Machine-learning estimates for possibly hypothetical materials

[ML-r2SCAN] YRh2CuGa4 (R-3m): −ε′/ε″ (633 nm) = 0.43
[ML-r2SCAN] Cu5ZnPb (P4/mmm): −ε′/ε″ (633 nm) = 1.68
[ML-r2SCAN] Ca2CuZn16 (R3m): −ε′/ε″ (633 nm) = 0.39
[ML-r2SCAN] Y4IrAl3 (P4/mmm): −ε′/ε″ (633 nm) = 0.06
[ML-r2SCAN] Al3Si2Ni18SeBr6 (Cm): −ε′/ε″ (633 nm) = 0.15
[ML-r2SCAN] Sr5ZnIn4 (P4/mmm): −ε′/ε″ (633 nm) = 0.73
[ML-r²SCAN+rVV10] Ca3La2Pt4Zn2 (P-3m1): −ε′/ε″ (633 nm) = 0.42
[ML-r2SCAN] PtAg2 (Pnma): −ε′/ε″ (633 nm) = 0.49
[ML-r2SCAN] YAg4Ga2 (Cmmm): −ε′/ε″ (633 nm) = 0.85
[ML-r2SCAN] Mg5In2 (Ibam): −ε′/ε″ (633 nm) = 0.85
[ML-r2SCAN] La6AgMg (I4/mmm): −ε′/ε″ (633 nm) = 0.47
[ML-r2SCAN] LaZnIn2GaNiSn2 (P4/nmm): −ε′/ε″ (633 nm) = 0.22